Output of a DFT surrogate for known or invented materials (not simulated directly).

ZrGaN (space group Pnma); ML-r2SCAN; magnetic moment 0.00 μB per atom
Zr2TiCuSe (space group Cm); ML-r2SCAN; interband ε2 (5 eV) 9
monoclinic BaF<sub>10</sub>Te<sub>2</sub> (space group #15); ML-r2SCAN+rVV10 and r2SCAN; strongest infrared line's intensity 600 km/mol
orthorhombic B<sub>2</sub>IrO<sub>2</sub> (space group #58); ML-r2SCAN; predicted band gap with spin-orbit coupling 0.0 eV
monoclinic As<sub>2</sub>O<sub>8</sub>ScY (space group #14), (110) slab; ML-r2SCAN; tensile surface stress averaged over directions 1.5 N/m
tetragonal Y<sub>8</sub>FeIrRh<sub>4</sub> intermetallic (space group #123); ML-r2SCAN; absorption of a small sphere in water (400 to 700 nm) 22 μm²/μm³
rhombohedral Mg<sub>2</sub>Al<sub>3</sub>PdPt<sub>6</sub> intermetallic (space group #160); ML-r2SCAN; interband ε2 (0.5 eV) 74
orthorhombic BiOSe (space group #64); ML-r2SCAN shifted to the HSE06 gap; direct absorption at 589 nm 11 per μm